# Approximate values from a learned model for possibly hypothetical materials

Compound, Space group, System, Theory, Result
Ge2La2S7, Pc, (100) surface, ML-r2SCAN, surface energy γ 0.4 J m-2
TlBa2SbO6, P21/c, -, ML-r2SCAN, average electron effective mass 0.25 m₀